| formula | symmetry | method | distance to the next conduction band [eV] |
|---|---|---|---|
| hydrogen chloride | Cmc21, #36 | ML-r2SCAN+rVV10 | 1.3 |